amorphous Al87B10Ga3 by ML-r²SCAN (remark: a learned potential made the glass; the modulus is about 15% above a fully relaxed glass's) => Young's modulus E 86 GPa
non-crystalline Sc0.95Si0.05OxNy (N/(N+O) = 0.42) by ML-r²SCAN+rVV10 (remark: a learned potential made the glass) => Young's modulus E 148 GPa
non-crystalline Sn0.55Si0.19Zn0.17Te0.09O1.83 by ML-r²SCAN+rVV10 (remark: a learned potential made the glass) => Young's modulus E 98 GPa
amorphous Nb56Hf28Ti16 oxide by ML-r²SCAN+rVV10 (remark: a learned potential made the glass) => Young's modulus E 93 GPa
non-crystalline Si0.78Zr0.22OxNy (N/(N+O) = 0.48) by ML-r²SCAN+rVV10 (remark: a learned potential made the glass) => Young's modulus E 144 GPa
amorphous B54Hf29Al17 oxide by ML-r²SCAN+rVV10 (remark: a learned potential made the glass) => Young's modulus E 85 GPa
amorphous Nb40B41Se19 by ML-r²SCAN+rVV10 (remark: a learned potential made the glass) => Young's modulus E 153 GPa
amorphous Sb44In6Se50 by ML-r²SCAN+rVV10 (remark: a learned potential made the glass) => Young's modulus E 23 GPa
amorphous Te56La44 oxide by ML-r²SCAN+rVV10 (remark: a learned potential made the glass) => Young's modulus E 48 GPa
amorphous Ta42Ti38Ge12Zr8 oxide by ML-r²SCAN+rVV10 (remark: a learned potential made the glass) => Young's modulus E 97 GPa
amorphous Ti27W16Bi38Se19 by ML-r²SCAN+rVV10 (remark: a learned potential made the glass) => Young's modulus E 51 GPa
non-crystalline C71H5Lu24 (ρ = 2.616 g/cm³) by ML-r²SCAN+rVV10 (remark: a learned potential made the glass) => Young's modulus E 240 GPa
amorphous Sb94B6 oxynitride with 36% N by ML-r²SCAN+rVV10 (remark: a learned potential made the glass) => Young's modulus E 57 GPa
amorphous Sn16As10Ge7Se67 by ML-r²SCAN+rVV10 (remark: a learned potential made the glass) => Young's modulus E 18 GPa
amorphous Fe71Ta21Ti8 oxide by ML-r²SCAN+rVV10 (remark: a learned potential made the glass) => Young's modulus E 98 GPa
amorphous Sc71Na29 oxide by ML-r²SCAN+rVV10 (remark: a learned potential made the glass) => Young's modulus E 99 GPa
a-Hf8Ni5Zr87 by ML-r²SCAN (remark: a learned potential made the glass; the modulus is about 15% above a fully relaxed glass's) => Young's modulus E 64 GPa
a-Co6Ti69W25 by ML-r²SCAN (remark: a learned potential made the glass; the modulus is about 15% above a fully relaxed glass's) => Young's modulus E 105 GPa
a-C4Fe62Ni22P12 by ML-r²SCAN (remark: a learned potential made the glass; the modulus is about 15% above a fully relaxed glass's) => Young's modulus E 140 GPa
non-crystalline As4In7Te89 by ML-r²SCAN+rVV10 (remark: a learned potential made the glass) => Young's modulus E 20 GPa
non-crystalline Al0.55Ta0.37Zr0.08O1.91 by ML-r²SCAN+rVV10 (remark: a learned potential made the glass) => Young's modulus E 123 GPa
non-crystalline Si0.85Ca0.15OxNy (N/(N+O) = 0.51) by ML-r²SCAN+rVV10 (remark: a learned potential made the glass) => Young's modulus E 140 GPa
non-crystalline As4Ge6Sb8Se82 by ML-r²SCAN+rVV10 (remark: a learned potential made the glass) => Young's modulus E 14 GPa
non-crystalline Zr0.7La0.22Hf0.08O1.89 by ML-r²SCAN+rVV10 (remark: a learned potential made the glass) => Young's modulus E 123 GPa
non-crystalline Ge28In34S6Te32 by ML-r²SCAN+rVV10 (remark: a learned potential made the glass) => Young's modulus E 38 GPa
non-crystalline Sn0.54Zn0.24B0.22O1.65 by ML-r²SCAN+rVV10 (remark: a learned potential made the glass) => Young's modulus E 109 GPa
non-crystalline As72Ge14Se14 by ML-r²SCAN+rVV10 (remark: a learned potential made the glass) => Young's modulus E 31 GPa
non-crystalline In44Sb47Se9 by ML-r²SCAN+rVV10 (remark: a learned potential made the glass) => Young's modulus E 40 GPa
non-crystalline Zr0.69La0.13Al0.1Y0.08O1.845 by ML-r²SCAN+rVV10 (remark: a learned potential made the glass) => Young's modulus E 127 GPa
non-crystalline C0.7Si0.19N0.11 (ρ = 2.705 g/cm³) by ML-r²SCAN+rVV10 (remark: a learned potential made the glass) => Young's modulus E 284 GPa
amorphous Te60S15Si25 by ML-r²SCAN+rVV10 (remark: a learned potential made the glass) => Young's modulus E 15 GPa
non-crystalline Al0.49Ga0.43Ge0.08O1.54 by ML-r²SCAN+rVV10 (remark: a learned potential made the glass) => Young's modulus E 132 GPa